At the ML-r2SCAN meta-GGA level, monoclinic Nb6MoIn5 (No. 12) shows a formation energy from the elements of -0.1 eV/atom.

At the ML-r²SCAN+rVV10 level, hexagonal RbAgIF (No. 187) shows a m_h* of 1.4 m_e.

At the ML-r2SCAN meta-GGA level, Ba3BeNb2O9 (P-3m1) shows a CBM effective mass of 0.9 m_e.

At the ML-r2SCAN meta-GGA level, trigonal Ge3WN4 (No. 164) shows a formation energy from the elements of -0.1 eV/atom.